These calculated values have been blurred a little, so none is exact

ZrHfO4 [Pc], aluminum on the hafnium site paired with a vacancy on the oxygen sublattice, an ordered alloy by approximate HSE06 hybrid DFT -> transition level above valence band (0/-1) 3.77 eV
θ-Al2O3, hafnium on the aluminum site paired with nitrogen on the oxygen site by approximate HSE06 hybrid DFT -> transition level above valence band (+1/0) 1.13 eV
GaAs, gallium-on-arsenic antisite paired with selenium on the arsenic site by approximate HSE06 hybrid DFT -> binding energy (positive if they attract) (Ga_As(-1) + Se_As(+1) → Ga_As–Se_As(0)) 0.05 eV
HfSiO4 [I41/amd], N on O's site next to Si on Hf's site by approximate HSE06 hybrid DFT (remark: N_O–Si_Hf(+4) may not be converged) -> binding energy (positive if they attract) (N_O(+4) + Si_Hf(0) → N_O–Si_Hf(+4)) 3.22 eV